amorphous Ge2Se2O9 on GaN by ML-r2SCAN with hybrid band edges (remark: a learned potential made the glass; this method failed a lab check) -> conduction band offset (Ge2Se2O9 relative to GaN) 1.47 eV
Cs2CrCl5 [P-4] by ML-r2SCAN+U+rVV10 -> hole effective mass 9.1 m_e
LiMgPdSn-type FeCoRuSi by ML-r2SCAN meta-GGA -> shear modulus 105 GPa
GeSb2Se4(0001) (R-3m) covered by B2 ErMg(110) by ML-r2SCAN+rVV10 with HSE06 band edges (remark: this method failed a lab check; 4f levels left out) -> Schottky barrier to the conduction band 0.00 eV
S0.89Ca0.07Te0.04 glass by ML-r2SCAN+rVV10 (remark: a learned potential made the glass) -> material density 2.25 g/cm³
Y3Ti3Zn2Ga2Ir2 [P4/mmm, #123], Ti and Zn on each other's sites, charge: 0 by ML-r2SCAN meta-GGA -> formation energy of a close antisite pair 0.88 eV
interface of AgTa0.5Nb0.5O3 with K0.5Ag0.5Ta0.75Sb0.25O3 on a (001) SrTiO3 substrate by an ML model of a dielectric-dependent hybrid with spin–orbit coupling (remark: this method failed a lab check) -> conduction band discontinuity ΔEc (positive if higher in K0.5Ag0.5Ta0.75Sb0.25O3) 0.49 eV
Zn4S6N12Te [I-43m, #217] by ML-HSE06 hybrid DFT -> high-frequency dielectric constant 4.07
CaIr2P2 [I4/mmm, #139] by ML-r2SCAN meta-GGA -> shear modulus 80 GPa
tetragonal BaMoO4(001) covered by cubic FeRh(100), lattice match 2 by ML-r2SCAN+rVV10 with HSE06 band edges (remark: this method failed a lab check) -> Schottky barrier to the conduction band 0.91 eV
amorphous Al53B39La8 oxynitride with 35% N by ML-r2SCAN+rVV10 (remark: a learned potential made the glass) -> material density 3.18 g/cm³
Y2Ag2Te3Se [Cm, #8] by ML-HSE06 hybrid DFT -> high-frequency dielectric constant 8.7